formula	functional	remark	result
SrSn0.25Ti0.75O3/Sr0.5Pb0.5Hf0.5Ge0.5O3 heterostructure grown on LSAT(001)	an ML model of a dielectric-dependent hybrid + spin-orbit coupling	this method failed a lab check	conduction band step from SrSn0.25Ti0.75O3 to Sr0.5Pb0.5Hf0.5Ge0.5O3 1.27 eV
Ba0.5Pb0.5SnO3/LaGaO3 heterostructure grown on Na0.5Ag0.5TaO3(001)	an ML model of a dielectric-dependent hybrid + spin-orbit coupling	this method failed a lab check	conduction band step from Ba0.5Pb0.5SnO3 to LaGaO3 2.29 eV
β-Al1.5Ga0.5O3/β-AlIn0.25Ga0.75O3 on β-Al0.75In0.25GaO3(−201)	an ML model of a dielectric-dependent hybrid + spin-orbit coupling	this method failed a lab check	conduction band step from β-Al1.5Ga0.5O3 to β-AlIn0.25Ga0.75O3 -0.55 eV
Sr0.5Ca0.5HfO3/AgNbO3 heterostructure grown on Ba0.5Pb0.5Hf0.25Sn0.75O3(001)	an ML model of a dielectric-dependent hybrid + spin-orbit coupling	this method failed a lab check	conduction band step from Sr0.5Ca0.5HfO3 to AgNbO3 -2.98 eV
NaNbO3/Y0.5Bi0.5ScO3 heterostructure grown on SrTiO3(001)	an ML model of a dielectric-dependent hybrid + spin-orbit coupling	this method failed a lab check	conduction band step from NaNbO3 to Y0.5Bi0.5ScO3 1.76 eV
Ba0.5Sr0.5Hf0.5Sn0.5O3/Ba0.5Pb0.5Hf0.75Ti0.25O3 heterostructure grown on BaSnO3(001)	an ML model of a dielectric-dependent hybrid + spin-orbit coupling	this method failed a lab check	conduction band step from Ba0.5Sr0.5Hf0.5Sn0.5O3 to Ba0.5Pb0.5Hf0.75Ti0.25O3 -1.76 eV
Ca0.5Pb0.5HfO3/YGa0.25Sc0.75O3 heterostructure grown on SrTiO3(001)	an ML model of a dielectric-dependent hybrid + spin-orbit coupling	this method failed a lab check	conduction band step from Ca0.5Pb0.5HfO3 to YGa0.25Sc0.75O3 1.36 eV
KNb0.25Sb0.75O3/K0.5Ag0.5NbO3 heterostructure grown on SrTiO3(001)	an ML model of a dielectric-dependent hybrid + spin-orbit coupling	this method failed a lab check	conduction band step from KNb0.25Sb0.75O3 to K0.5Ag0.5NbO3 -0.02 eV
KNbO3/BiInO3 heterostructure grown on SrHf0.75Ti0.25O3(001)	an ML model of a dielectric-dependent hybrid + spin-orbit coupling	this method failed a lab check	conduction band step from KNbO3 to BiInO3 1.27 eV
K0.5Na0.5TaO3/LaGaO3 heterostructure grown on PrScO3(001)	an ML model of a dielectric-dependent hybrid + spin-orbit coupling	this method failed a lab check	conduction band step from K0.5Na0.5TaO3 to LaGaO3 1.65 eV
LaSc0.75Y0.25O3/LaSc0.5In0.5O3 on Ba0.5Pb0.5Hf0.25Sn0.75O3(001)	an ML model of a dielectric-dependent hybrid + spin-orbit coupling	this method failed a lab check	conduction band step from LaSc0.75Y0.25O3 to LaSc0.5In0.5O3 0.11 eV
SrTiO3/YInO3 heterostructure grown on KTaO3(001)	an ML model of a dielectric-dependent hybrid + spin-orbit coupling	this method failed a lab check	conduction band step from SrTiO3 to YInO3 1.28 eV
β-Al1.25In0.5Ga0.25O3/β-(Al0.75Ga0.25)2O3 heterostructure grown on β-Al0.5Ga1.5O3(010)	an ML model of a dielectric-dependent hybrid + spin-orbit coupling	this method failed a lab check	conduction band step from β-Al1.25In0.5Ga0.25O3 to β-Al1.5Ga0.5O3 1.18 eV
LaGa0.25Y0.75O3/La0.5Y0.5ScO3 on BaSnO3(001)	an ML model of a dielectric-dependent hybrid + spin-orbit coupling	this method failed a lab check	conduction band step from LaGa0.25Y0.75O3 to La0.5Y0.5ScO3 -0.24 eV
KNbO3/AgTa0.5Nb0.5O3 heterostructure grown on SrTiO3(001)	an ML model of a dielectric-dependent hybrid + spin-orbit coupling	this method failed a lab check	conduction band step from KNbO3 to AgTa0.5Nb0.5O3 0.42 eV
KTaO3/Ba0.5Sr0.5Hf0.25Sn0.75O3 heterostructure grown on SrSnO3(001)	an ML model of a dielectric-dependent hybrid + spin-orbit coupling	this method failed a lab check	conduction band step from KTaO3 to Ba0.5Sr0.5Hf0.25Sn0.75O3 0.99 eV
β-Ga2O3/β-Al0.75In0.5Ga0.75O3 heterostructure grown on β-Al0.75Ga1.25O3(001)	an ML model of a dielectric-dependent hybrid + spin-orbit coupling	this method failed a lab check	conduction band step from β-Ga2O3 to β-Al0.75In0.5Ga0.75O3 -0.02 eV
β-Al1.5In0.25Ga0.25O3/β-Al0.25In0.25Ga1.5O3 on β-Al0.25Ga1.75O3(001)	an ML model of a dielectric-dependent hybrid + spin-orbit coupling	this method failed a lab check	conduction band step from β-Al1.5In0.25Ga0.25O3 to β-Al0.25In0.25Ga1.5O3 -0.87 eV
Ba0.5Sr0.5Hf0.5Sn0.5O3/Ba0.5Sr0.5ZrO3 heterostructure grown on SrTiO3(001)	an ML model of a dielectric-dependent hybrid + spin-orbit coupling	this method failed a lab check	conduction band step from Ba0.5Sr0.5Hf0.5Sn0.5O3 to Ba0.5Sr0.5ZrO3 -1.21 eV
La0.5Y0.5ScO3/NaNbO3 heterostructure grown on Y0.5Bi0.5ScO3(001)	an ML model of a dielectric-dependent hybrid + spin-orbit coupling	this method failed a lab check	conduction band step from La0.5Y0.5ScO3 to NaNbO3 -2.99 eV
K0.5Na0.5NbO3/Sr0.5Pb0.5ZrO3 heterostructure grown on LaInO3(001)	an ML model of a dielectric-dependent hybrid + spin-orbit coupling	this method failed a lab check	conduction band step from K0.5Na0.5NbO3 to Sr0.5Pb0.5ZrO3 2.15 eV
β-(Al0.625Ga0.375)2O3/β-Al0.5In0.25Ga1.25O3 heterostructure grown on β-In0.25Ga1.75O3(−201)	an ML model of a dielectric-dependent hybrid + spin-orbit coupling	this method failed a lab check	conduction band step from β-Al1.25Ga0.75O3 to β-Al0.5In0.25Ga1.25O3 -0.68 eV
AgNbO3/Ba0.5Pb0.5SnO3 on LaInO3(001)	an ML model of a dielectric-dependent hybrid + spin-orbit coupling	this method failed a lab check	conduction band step from AgNbO3 to Ba0.5Pb0.5SnO3 0.10 eV
BiYO3/Ba0.5Ca0.5HfO3 on Ba0.5Pb0.5Hf0.25Sn0.75O3(001)	an ML model of a dielectric-dependent hybrid + spin-orbit coupling	this method failed a lab check	conduction band step from BiYO3 to Ba0.5Ca0.5HfO3 1.00 eV